Surrogate-model predictions

* 4H-SiC [P63mc], Mg on Si's site next to interstitial Mn: ML-HSE06 (remark: shallow levels aren't counted) 0/-1 thermodynamic level below the CBM 1.17 eV
* baddeleyite-type HfO2, Y at a site normally held by Hf next to one In atom in place of a host Hf atom: surrogate HSE06 charge-conserving binding energy for In_Hf(0) + Y_Hf(0) → In_Hf–Y_Hf(0) 1.06 eV